ML estimates

formula & space group & functional & static dielectric constant \\
\hline
Au2SiO3 & Cmcm & ML-r2SCAN & 7.2 \\
AgScGeTe4 & I-4 & ML-r²SCAN and r²SCAN+rVV10 & 12.8 \\
K4NaAgAu2Br6Cl6 & P-1 & ML-r²SCAN and r²SCAN+rVV10 & 7.4 \\
PaFe4P12 & Im-3, #204 & ML-r²SCAN and r²SCAN+rVV10 & 35.6 \\
Y4TmSc3O12 & P-1, #2 & ML-r²SCAN+U and HSE06 & 22.0 \\
Bi31TcAs16S31Cl & P21 & ML-r²SCAN and r²SCAN+rVV10 & 40.6 \\
NaHI2 & P-1, #2 & ML-r²SCANh & 7.3 \\
KBr & P63mc & ML-r2SCAN & 4.67 \\
TlGaSiS4 & I-4, #82 & ML-r²SCAN+rVV10 & 15.3 \\
Na6MnO4 & P63mc, #186 & ML-r²SCAN+U and HSE06 & 8.6 \\
K2Te12Mo3Se6 & Pnc2, #30 & ML-r2SCAN & 14.6 \\
TeI2 & P42/mnm, #136 & ML-r2SCAN & 21.1 \\
Mg5Rh(CN2)6 & C2/m, #12 & ML-r2SCAN & 8.6 \\
BiTe2Br4 & P-1, #2 & ML-r²SCAN+rVV10 & 16.1 \\
Li5BiO & Cmme, #67 & ML-r2SCAN & 16.9 \\
AuGeAs & C2, #5 & ML-r2SCAN & 26.8 \\
ordered MgTe0.2Se0.8 & I4/mmm, #139 & ML-r2SCAN & 19.3 \\
Li2Hf3Te7 & R3 & ML-r²SCAN+rVV10 and HSE06 & 28.0 \\
Rb3FeO2 & P42/mnm, #136 & ML-r²SCAN+rVV10 and HSE06 & 8.8 \\
ZrCdPHO6 & Cc, #9 & ML-r²SCANh & 12.2 \\
NiZnCoF6 & P-31c, #163 & ML-r²SCAN+U and HSE06 & 6.13 \\
LaSiSbO6 & P312, #149 & ML-r2SCAN & 14.0 \\
C8H9N3S & P21, #4 & ML-r2SCAN & 4.07 \\
RaCaMgP2 & Cmc21, #36 & ML-PBEsol+U & 17.0 \\
InGaTe2 & I-42d & ML-r2SCAN & 15.4 \\
BaScAsF2 & P63mc, #186 & ML-r2SCAN & 18.5 \\
TiGe2O6 & C2, #5 & ML-r2SCAN & 6.06 \\
ordered PbZr0.8Ti0.2O3 & P1, #1 & ML-r2SCAN & 66 \\
Gd2HgTiO6 & R3m, #160 & ML-r²SCAN and HSE06 & 22.9 \\
Tl2PbSi3O9 & P63/m, #176 & ML-r2SCAN & 14.8 \\
Ca3USc2P6 & C2/m & ML-r²SCANh & 22.9 \\